Note: every value here is a machine-learned estimate of the named method's result; none was calculated or measured. Some random noise has been added.

Checked the ML-estimated HSE06 attachment energy (one extra neutral interstitial joining a neutral cluster, positive if bound) for a single Bi4V defect in Si-I with interstitial chlorine attached and got about 0.40 eV.
Within ML-estimated HSE06, the binding energy (positive if they attract) (between neutral defects) for a complex of a substitutional Sn dopant and vanadium at an interstitial site in diamond cubic Si (Fd-3m) comes to 0.7 eV.
Density functional theory with ML-estimated HSE06 puts the binding energy (positive means attraction) for neutral pair from neutral constituents for Mo on Si's site next to interstitial Ta in diamond cubic Si (Fd-3m) at 2.26 eV.
In ML-estimated HSE06, the binding energy (positive if they attract) (between neutral defects) associated with the S-Nb pair (S$_{Si}$–Nb$_{i}$) in diamond cubic silicon is 1.0 eV.
The ML-estimated HSE06 prediction for the interstitial binding energy (relative to the existing neutral cluster and a distant neutral interstitial, positive if bound) of a single silver interstitial attached to the dopant-decorated vacancy Te4V in diamond-cubic Ge (Fd-3m) is 1.35 eV.
Method: ML-estimated HSE06; property: binding energy (positive if they attract) (between neutral defects); structure: Ca on Si's site next to interstitial Ti in diamond cubic Si (Fd-3m); value: 2.7 eV.
According to ML-estimated HSE06, the binding energy (positive if bound) for neutral pair from neutral constituents for a Cu substitutional neighboring a F substitutional in diamond cubic Si (Fd-3m, cubic) equals 2.1 eV.
[ML-estimated HSE06] The complex binding energy for neutral defects (energy cost of separating the pair) for the fluorine–molybdenum complex (FGe–MoGe) in germanium is 1.7 eV.
For Si containing the oxygen interstitial attached to the dopant-decorated vacancy Al2V (remark: all defects neutral), the interstitial-to-cluster binding energy at the ML-estimated HSE06 level of theory is 2.6 eV.
ML-estimated HSE06 puts the binding energy Eb (positive = bound) for neutral defects for a nearest-neighbor Na_Si–Ga_Si pair in silicon-I at 1.2 eV.
The value we adopt for the ML-estimated HSE06 neutral-interstitial binding energy of an extra ruthenium atom between lattice sites added to a monovacancy with three Bi substituted in its first shell in silicon is 1.4 eV.
For the Ag_i defect held at a cluster of three S substituted next to a vacancy in diamond-cubic Ge (Fd-3m), the interstitial trapping energy (energy before capture minus energy after, neutral charge states throughout) expected from ML-estimated HSE06 is 2.6 eV.
For the binding energy of the complex for neutral pair from neutral constituents (energy cost of separating the pair) of Na on Ge's site next to interstitial S in diamond-cubic Ge (Fd-3m), ML-estimated HSE06 yields 2.4 eV.
ML-estimated HSE06 predicts the E_bind (> 0 is attractive) for neutral defects for Co(Ge)–Zr(i) in zinc blende Si0.5Ge0.5 (F-43m, ordered alloy structure) to be 2.50 eV.
